Within ML-r²SCAN+rVV10, the Re(0001)–α-In2Se3 monolayer (octahedral In down) interface is found to have an unrelaxed W_sep of 2.92 J m⁻².
Within ML-RPBE, the (0001) face of NaZr3N4 [R-3m] is found to have an energy of nitrogen adsorption with the revised Perdew–Burke–Ernzerhof (RPBE) functional of 1.70 eV.
Within ML-r²SCAN+rVV10 with HSE06 band edges, the PdBi2–MoTe2 monolayer interface (remark: this method failed a lab check) is found to have a barrier height Φ_Bn of 0.37 eV.
KCu2Br3 [Cmcm] was studied in ML-GW (G0W0 from HSE06), where its predicted E_g equals 3.87 eV.
Within ML-r²SCAN with HSE06's shift, amorphous WZrBOxNy (W:Zr:B = 84:12:4, O:N = 94:6) (remark: a learned potential made the glass; this method failed a lab check) is found to have a predicted optical band gap (Tauc) of 3.81 eV.
The (110) face of WCr2B [Pnma] was studied in an ML model of the study of adsorption in HSE06+D4 (starting from r²SCAN's structures), where its ΔE_S* (HSE06+D4) equals -3.39 eV.
amorphous Sn0.43Sb0.09Te0.37Se0.11 was studied in ML-r²SCAN with HSE06's shift (remark: a learned potential made the glass; this method failed a lab check), where its predicted optical band gap (Tauc) equals 0.43 eV.
Within ML-r2SCAN, Y2Zr2Zn2GaAu [P4mm] is found to have a predicted E_g of 0.00 eV.
Within ML-r2SCAN, Y15In12Co4Rh2 [P4/m] is found to have a plasma frequency ω_p of 2.03 eV.
Within ML-r²SCAN+U, YbCuTlO4 [R3m] is found to have a hole effective mass of 2.80 mₑ.
Mo(110) on top of RhSi(110) was studied in ML-r²SCAN+rVV10 (remark: this method failed a lab check), where its work of separation equals 4.09 J m⁻².
Within ML-r²SCAN+rVV10, Cs3Fr3Cl8 [C2/c] is found to have a hole effective mass of 9.3 mₑ.
Tl2YPuS4 [P2/m] was studied in ML-r²SCAN+rVV10 (remark: without LO-TO splitting), where its highest-frequency Γ mode without LO–TO splitting equals 275 cm-1.
R-3c Ga2O3(0001) on P42/mmc PtS(110) was studied in ML-r²SCAN+rVV10 with HSE06 band edges, where its ΔE_v (film relative to the substrate) equals -2.17 eV.
Within ML-r2SCAN, K3NbO3S [P21/m] (remark: without LO-TO splitting) is found to have a highest-frequency Γ mode without LO–TO splitting of 855 cm-1.
The (10-12) surface of ScBiTeO6 [P-31c] (from the bulk band edges) was studied in ML-HSE06, where its ionisation energy equals 7.20 eV.
Within ML-r2SCAN, Li3TaS4 [Pmn21] (remark: without LO-TO splitting) is found to have a highest-frequency Γ mode without LO–TO splitting of 473 cm-1.
PbSe2 [I-42d] was studied in ML-r2SCAN, where its r2SCAN-BTE orientationally averaged lattice thermal conductivity at room temperature in the isotopically pure limit equals 0.53 W m⁻¹ K⁻¹.
monolayer MoSSe (S side down) on TiC(100) was studied in ML-r²SCAN+rVV10, where its unrelaxed W_sep equals 0.48 J m⁻².
MgSi7P10 [Pmc21] was studied in ML-r2SCAN (remark: without LO-TO splitting), where its highest-frequency Γ mode without LO–TO splitting equals 542 cm-1.
Within ML-PBEsol, the (010) surface of SrTa4O8 [Cm] is found to have a workfunction of 3.56 eV.
Within ML-RPBE, the (10-13) face of Mo2Zr3N4 [P-3m1] is found to have an energy of carbon adsorption with the revised Perdew–Burke–Ernzerhof (RPBE) functional of 1.42 eV.
Within ML-HSE06+SOC, In0.625Ga0.375As0.9375P0.0625/Zn0.3125Cd0.6875Se on GaAs(001) (remark: this method failed a lab check) is found to have a ΔE_v (first layer relative to the second layer) of 0.85 eV.
a NbB(001)/BPO4(100) Schottky contact was studied in ML-r²SCAN+rVV10 with HSE06 band edges (remark: this method failed a lab check), where its barrier height Φ_Bn equals 2.83 eV.